K0.5Ag0.5NbO3/AgTaO3 heterojunction (substrate: SrTiO3(001))
functional: an ML model of a dielectric-dependent hybrid + spin-orbit coupling
remark: this method failed a lab check
conduction-band edge of AgTaO3 above that of K0.5Ag0.5NbO3: 0.77 eV